Estimates for ideal, clean interfaces

Within surrogate r²SCAN+rVV10, the TmAu(110)/TiGa3(112) interface is found to have a work of separation of 2.4 J/m². Cc Cu2GeSe3(010) on F-43m TmNiSb(110) was studied in surrogate r²SCAN+rVV10, where its work of separation equals 1.6 J/m². Within surrogate r²SCAN+rVV10, the ZrC(100)/Co2Si(001) interface is found to have a work of separation of 2.8 J/m². the V3B4(001)/SrF2(111) interface was studied in surrogate r²SCAN+rVV10 (remark: this method failed a lab check: work of separation), where its work of separation equals 0.8 J/m². Cr(110) on layered boron nitride-type BN(0001) was studied in surrogate r²SCAN+rVV10 (remark: this method failed its lab check), where its work of separation equals 1.3 J/m². Within surrogate r²SCAN+rVV10, the Cr(111)/SrO(100) interface (remark: this method failed a lab check: work of separation) is found to have a work of separation of 1.7 J/m². Within surrogate r²SCAN+rVV10, the TiIr3(110)/La2TiO5(001) interface (remark: this method failed a lab check: work of separation) is found to have a work of separation of 2.3 J/m². Within surrogate r²SCAN+rVV10, the Pt3Te4(0001)/TiAl(101) interface is found to have a work of separation of 1.5 J/m². V(110) on MgGa2O4(001) (spinel structure) was studied in surrogate r²SCAN+rVV10 (remark: this method failed a lab check: a work of adhesion's change between two substrates), where its work of separation equals 1.9 J/m². the TaSb2(10-1)/ZrGe2(010) interface was studied in surrogate r²SCAN+rVV10, where its work of separation equals 1.6 J/m². the LaSn3(111)/MoC(10-10) interface was studied in surrogate r²SCAN+rVV10, where its work of separation equals 2.4 J/m². Within surrogate r²SCAN+rVV10, the K2SO4(100)/LaGaO3(110) interface is found to have a work of separation of 1.1 J/m². Within surrogate r²SCAN+rVV10, Cmcm CaTi2O4(001) on Pm-3m AuZn(100) is found to have a work of separation of 1.7 J/m². the Zr5Al3C(10-10)/CdSiAs2(110) interface was studied in surrogate r²SCAN+rVV10 (remark: this method failed a lab check: work of separation), where its work of separation equals 2.2 J/m². Within surrogate r²SCAN+rVV10, the BaZnO2(0001)/Ba2CaWO6(101) interface is found to have a work of separation of 1.8 J/m². the YAg(110)/SrSn2As2(0001) interface was studied in surrogate r²SCAN+rVV10, where its work of separation equals 1.3 J/m². the PrH2(111)/CaF2(111) interface was studied in surrogate r²SCAN+rVV10 (remark: this method failed a lab check: work of separation), where its work of separation equals 1 J/m². Within surrogate r²SCAN+rVV10, the GaSb(100)/GaAs(100) interface is found to have a work of separation of 1.1 J/m². the Hf5Si3(10-10)/Zr5Te4(100) interface was studied in surrogate r²SCAN+rVV10, where its work of separation equals 1.8 J/m². Within surrogate r²SCAN+rVV10, the Bi4Te3(10-14)/K2S(111) interface is found to have a work of separation of 0.3 J/m². Within surrogate r²SCAN+rVV10, Pm-3m PrMg(111) on P3121 AlAsO4(0001) (remark: this method failed a lab check: work of separation) is found to have a work of separation of 2.7 J/m². Within surrogate r²SCAN+rVV10, Pmmn TaNi3(001) on I-42d MgGeP2(110) (remark: this method failed a lab check: work of separation) is found to have a work of separation of 2.9 J/m². the Ag(111)/Pt(110) interface was studied in surrogate r²SCAN+rVV10, where its work of separation equals 3.1 J/m². the IrSi(101)/GaAs(110) interface was studied in surrogate r²SCAN+rVV10 (remark: this method failed a lab check: work of separation), where its work of separation equals 1.7 J/m². Within surrogate r²SCAN+rVV10, the TmIn3(110)/SrGa4O7(001) interface (remark: this method failed a lab check: work of separation) is found to have a work of separation of 2.1 J/m². the HgIn(10-14)/SiGe(110) interface was studied in surrogate r²SCAN+rVV10 (remark: this method failed a lab check: work of separation), where its work of separation equals 1.6 J/m². Within surrogate r²SCAN+rVV10, the Sn(100)/Nb5Te4(110) interface is found to have a work of separation of 0.7 J/m². Within surrogate r²SCAN+rVV10, Pm-3m TmAu(111) on Pm-3m MgPd(100) is found to have a work of separation of 2.8 J/m². Within surrogate r²SCAN+rVV10, the Co2B(101)/Ni3B(010) interface is found to have a work of separation of 4.9 J/m². Fm-3m Al(100) on Cmc21 Si2N2O(110) was studied in surrogate r²SCAN+rVV10 (remark: this method failed a lab check: work of separation), where its work of separation equals 1.6 J/m². Within surrogate r²SCAN+rVV10, the Sb2S3(100)/LaN(100) interface is found to have a work of separation of 0.7 J/m². Within surrogate r²SCAN+rVV10, the V2GaC(0001)/GaSb(110) interface (remark: this method failed a lab check: work of separation) is found to have a work of separation of 2.8 J/m².